AgSc2NaO4 (P2/m, monoclinic) was studied in ML-DFT (r2SCAN), where its static dielectric constant κ equals 13.8.

Within ML-hybrid DFT (HSE06), MgZr$_{4}$P$_{5}$ (I4/m, No. 87) is found to have a predicted bandgap of 0.00 eV.

a-Al–La–O–N (27.7 at.% Al, 13.6 at.% La, 52.3 at.% O and 6.5 at.% N) was studied in ML-r2SCAN with HSE06's shift (remark: a learned potential made the glass; this method failed a lab check), where its predicted Tauc band gap equals 4.86 eV.

Within ML-DFT (r2SCAN), ScZrFeRh(111) surface (P4mm, No. 99) is found to have a surface energy γ of 1.98 J m⁻².

$\mathrm{Lu_{Ba}}$ in Ba$_{3}$Lu$_{2}$O$_{6}$ (I4/mmm, No. 139) (in the growth limit that most favours this defect) was studied in ML-r2SCAN with HSE06 band edges (remark: further charges may be stable), where its energy of defect formation with the Fermi level at the gap centre equals -0.29 eV.

$\mathrm{Ni_{Zn}}$ in Zn$_{3}$BeS$_{4}$ (I$\bar{4}$2m, No. 121) was studied in ML-hybrid DFT (HSE06) (remark: further charges may be stable), where its (-/0) acceptor level above the valence band equals 2.25 eV.

La$_{4}$PbTe$_{3}$(100) surface (Cmmm, No. 65) was studied in an ML model of the study of adsorption in HSE06 (starting from r2SCAN's structures), where its E$_{ad}$ of O using HSE06 equals -1.18 eV.

a film of W$_{3}$Ti on amorphous HfSiO$_{4}$ was studied in ML-DFT (r2SCAN) (remark: a learned potential made the glass), where its unrelaxed work of separation equals 2.27 J m⁻².

a film of crystalline Pt$_{3}$Ag on amorphous HfO$_{2}$ was studied in ML-DFT (r2SCAN) (remark: a learned potential made the glass), where its unrelaxed work of separation equals 1.16 J m⁻².

Within ML-DFT (r2SCAN), Ag$_{4}$TlF$_{7}$ (P$\bar{1}$, No. 2) is found to have a hole effective mass of 8.5 m₀.

Within ML-DFT (r2SCAN), Ag$_{2}$HgGeTe$_{2}$S$_{2}$(010) surface (Pmn2$_{1}$, No. 31) is found to have an ionization potential of 5.27 eV.

YAgGe$_{2}$(10$\bar{1}$) surface (P2$_{1}$/m, No. 11) was studied in ML-DFT (LDA), where its surface energy γ equals 0.98 J m⁻².

amorphous Te72Nb28 oxide was studied in ML-DFT (r2SCAN) (remark: a learned potential made the glass), where its ε$_{s}$ equals 26.2.

C$_{34}$H$_{22}$S$_{4}$ (C2/m, No. 12) was studied in ML-r2SCAN+rVV10, where its electron effective mass equals 2.72 m₀.

Within ML-r2SCAN+rVV10, amorphous Al73Ti19Nb8 oxide (remark: a learned potential made the glass) is found to have a formation energy per atom of -3.21 eV per atom.

Within an ML model of a dielectric-dependent hybrid+SOC, β-Al$_{0.25}$In$_{0.25}$Ga$_{1.5}$O$_{3}$/β-Al$_{1.5}$In$_{0.25}$Ga$_{0.25}$O$_{3}$, (001) orientation, at the in-plane lattice constant of β-Ga$_{2}$O$_{3}$ (remark: this method failed a lab check) is found to have a ΔE$_{v}$ (β-Al$_{0.25}$In$_{0.25}$Ga$_{1.5}$O$_{3}$ relative to β-Al$_{1.5}$In$_{0.25}$Ga$_{0.25}$O$_{3}$) of 0.31 eV.